Machine-learning estimates, not calculations

formula; system; theory; result
θ-Al2O3; nearest-neighbor pair of a C interstitial and Ca replacing an Al atom; ML-HSE06; binding energy with pair and constituents neutral 3.25 eV
monoclinic HfO2; tellurium in place of one oxygen atom next to a copper interstitial; ML-estimated HSE06; reaction energy gain for Te_O(+6) + Cu_i(+2) → Te_O–Cu_i(+8) -2.08 eV